crystal & functional & remark & formation energy [eV per atom] \\
\hline
amorphous Fe73B10Co17 & ML-r²SCAN & a learned potential made the glass & 0.06 \\
Co76Hf18B6 amorphous alloy & ML-r²SCAN & a learned potential made the glass & -0.05 \\
amorphous Si65Y35 oxynitride with 39% N & ML-r²SCAN+rVV10 & a learned potential made the glass & -2.51 \\
amorphous WO3-doped SiO2 (9 mol% WO3) & ML-r²SCAN+rVV10 & a learned potential made the glass & -2.89 \\
Fe59P20Si11Mg10 amorphous alloy & ML-r²SCAN & a learned potential made the glass & -0.17 \\
a-Se44Ta33Te23 & ML-r²SCAN+rVV10 & a learned potential made the glass & -0.59 \\
amorphous Ta2O5-doped La2O3 (18 mol% Ta2O5) & ML-r²SCAN+rVV10 & a learned potential made the glass & -3.62 \\
amorphous Ta67S24Zr9 oxide & ML-r²SCAN+rVV10 & a learned potential made the glass & -2.80 \\
amorphous Si88Al12 oxynitride with 6% N & ML-r²SCAN+rVV10 & a learned potential made the glass & -2.83 \\
Co87B8Si5 amorphous alloy & ML-r²SCAN & a learned potential made the glass & 0.05 \\
a-ZnO-SiO2-Ga2O3 (37.1 mol% SiO2 and 12.4 mol% Ga2O3, balance ZnO) & ML-r²SCAN+rVV10 & a learned potential made the glass & -2.22 \\
a-ZnO-SnO2-P2O5-SiO2 (37.2 mol% SnO2, 16.3 mol% P2O5 and 8.1 mol% SiO2, balance ZnO) & ML-r²SCAN+rVV10 & a learned potential made the glass & -2.05 \\